* La5S7 (C2/m), (001) slab: an ML model of the study of adsorption in HSE06+D4 (starting from r²SCAN+rVV10's structures) adsorption energy of H by HSE06+D4 -0.26 eV
* Ti4Y4Sr8N15 (P42/mnm), (201) slab: ML-RPBE adsorption energy of O by RPBE -1.25 eV
* Sn4Al2Ru (P2/m), (011) slab: ML-RPBE adsorption energy of S by RPBE -1.03 eV
* Ca2Pd6Sb3 (P-62m), (10-10) surface: an ML model of the study of adsorption in HSE06+D4 (starting from r²SCAN's structures) adsorption energy of S by HSE06+D4 -1.80 eV
* FeGe2 (Fddd), (311) slab: an ML model of the study of adsorption in HSE06 (starting from r²SCAN+rVV10's structures) adsorption energy of S by HSE06 -0.92 eV
* ScS3 (P21/m), (001) slab: an ML model of the study of adsorption in HSE06+D4 (starting from r²SCAN+rVV10's structures) adsorption energy of CO by HSE06+D4 -0.16 eV
* Zr4C3 (Pm-3m), (211) slab: ML-DFT (r2SCAN) adsorption energy of OH by r2SCAN -2.84 eV
* Sc8Hf7B4N8 (P-3m1), (10-12) slab: ML-RPBE adsorption energy of H by RPBE -1.11 eV
* Ti4CrC5 (I4/m), (001) surface: an ML model of the study of adsorption in HSE06 (starting from r²SCAN's structures) adsorption energy of H by HSE06 -0.51 eV
* AlAuNb2 (C2/m), (001) slab: ML-RPBE adsorption energy of CH3 by RPBE 0.85 eV
* Ga3Rh13 (Amm2), (100) slab: an ML model of the study of adsorption in HSE06+D4 (starting from r²SCAN's structures) adsorption energy of H by HSE06+D4 -0.79 eV
* Au3Ge (Pnma), (001) slab: an ML model of the study of adsorption in HSE06 (starting from r²SCAN's structures) adsorption energy of Cl by HSE06 -0.48 eV
* W3Ir3Se8 (I4/mcm), (213) slab: an ML model of the study of adsorption in HSE06+D4 (starting from r²SCAN+rVV10's structures) adsorption energy of CO by HSE06+D4 -1.91 eV
* CoThC2 (Cc), (010) slab: ML-RPBE adsorption energy of N by RPBE -1.03 eV
* Ta4Mo3Fe (Pmmm), (112) surface: an ML model of the study of adsorption in HSE06 (starting from r²SCAN's structures) adsorption energy of O by HSE06 -2.31 eV
* In2MoO5 (Cc), (100) surface: an ML model of the study of adsorption in HSE06+D4 (starting from r²SCAN's structures) adsorption energy of OH by HSE06+D4 -0.14 eV
* Fe4Ni5 (I4/mmm), (301) surface: ML-RPBE adsorption energy of O by RPBE -0.26 eV
* Bi7Sc9CaSe (Pmc21), (120) slab: ML-DFT (r2SCAN) adsorption energy of NH2 by r2SCAN -1.92 eV
* AuRh7CoVMn (P4/nmm), (001) slab: ML-BEEF-vdW, on RPBE's structures adsorption energy of H by BEEF-vdW -0.06 eV
* PtRh2Mg (Imma), (011) slab: ML-DFT (r2SCAN) adsorption energy of OH by r2SCAN -0.73 eV
* Y2Cu3Ge (P63/mmc), (0001) surface: ML-RPBE adsorption energy of N by RPBE -0.98 eV
* Ca16Nb12Rb7 (P1), (001) slab: ML-RPBE adsorption energy of O by RPBE -1.74 eV
* WV2ScC4 (P4/mmm), (102) slab: ML-RPBE adsorption energy of C by RPBE 2.38 eV
* CuAs (P21/m), (10-1) surface: ML-RPBE adsorption energy of H by RPBE 0.25 eV